Machine-learning estimates, not calculations

wurtzite GaN, As_N substitutional defect immediately neighbouring the Hf_Ga substitutional defect
functional: surrogate HSE06
complex binding energy for total charge +2: -0.53 eV

tetragonal SrTiO3 (I4/mcm), one Mg atom in place of a host Sr atom immediately neighbouring K occupying one Sr site
functional: ML-predicted HSE06
stabilization energy of the pair in K_Sr(-1) + Mg_Sr(0) → K_Sr–Mg_Sr(-1): -0.04 eV

zinc-blende ZnSe, first-neighbour pair formed by Li occupying one Zn site and one Y atom in place of a host Zn atom
functional: ML-predicted HSE06
binding energy (positive if they attract) (between neutral defects): 2.85 eV

ZnS (F-43m), +1 state of mobile interstitial Zr, zinc-blende
functional: ML-predicted r2SCAN
hopping barrier for long-range diffusion: 1.35 eV